Estimated by a model fitted to DFT

Q: What does ML-r2SCAN+rVV10 give for P-6m2 TaN(10-11) on I4/mcm Ir3Si(101)?
A: The work of separation is 5.2 J/m².

Q: What does ML-r2SCAN+rVV10 give for the Co(100) (Fm3̄m)/Ba₂TiO₄(001) (P2₁/c) interface (remark: this method failed a lab check: work of separation)?
A: The work of separation is 0.7 J/m².

Q: What does ML-r2SCAN+rVV10 give for the Mo(110) (Im3̄m)/TiSb₂(110) (I4/mcm) interface?
A: The work of separation is 3.4 J/m².

Q: What does ML-r2SCAN+rVV10 give for the Sc₃InN(110) (Pm3̄m)/TmAu(110) (Pm3̄m) interface?
A: The work of separation is 2.1 J/m².

Task: estimate the ML-r2SCAN+rVV10 result for the Si(111) (Fd3̄m)/Ge(100) (Fd3̄m) interface.
Answer: work of separation 2.1 J/m²

Q: What does ML-r2SCAN+rVV10 give for the BaTiO₃(100) (P4mm)/Ba₂ZnO₃(001) (C2/c) interface?
A: The work of separation is 2 J/m².

Q: What does ML-r2SCAN+rVV10 give for the Na(110)–TaC(110) interface (remark: this method has passed no lab check, and failed one on pairs that react)?
A: The work of separation is 1.8 J/m².

Task: estimate the ML-r2SCAN+rVV10 result for the Pd₃B(001) (Pnma)/Mo₂GaC(0001) (P6₃/mmc) interface.
Answer: work of separation 4.2 J/m²

Q: What does ML-r2SCAN+rVV10 give for the MgSc₂S₄(110) (Fd3̄m)/ScNiSb(110) (F4̄3m) interface?
A: The work of separation is 1.6 J/m².

Task: estimate the ML-r2SCAN+rVV10 result for the NiSb(101̄1) (P6₃/mmc)/ThOTe(001) (P4/nmm) interface (remark: this method failed a lab check: work of separation).
Answer: work of separation 1 J/m²

Task: estimate the ML-r2SCAN+rVV10 result for the MgAu(111) (Pm3̄m)/MoSi₂(110) (I4/mmm) interface.
Answer: work of separation 2.5 J/m²

Task: estimate the ML-r2SCAN+rVV10 result for the LaMg(110) (Pm3̄m)/CaNb₂O₆(100) (Pbcn) interface (remark: this method failed a lab check: work of separation).
Answer: work of separation 1.2 J/m²

Task: estimate the ML-r2SCAN+rVV10 result for Fm-3m TaN(100) on Imma BaAg2(011).
Answer: work of separation 1.1 J/m²

Q: What does ML-r2SCAN+rVV10 give for the CoSi(110) (P2₁3)/AcH₂(110) (Fm3̄m) interface?
A: The work of separation is 2 J/m².

Q: What does ML-r2SCAN+rVV10 give for the Mo(110) (Im3̄m)/NdNbO₄(010) (C2/c) interface (remark: this method failed a lab check: work of separation)?
A: The work of separation is 1.7 J/m².

Task: estimate the ML-r2SCAN+rVV10 result for the LaZn₅(101̄0) (P6/mmm)/TaN(101̄0) (P6̄m2) interface.
Answer: work of separation 2.2 J/m²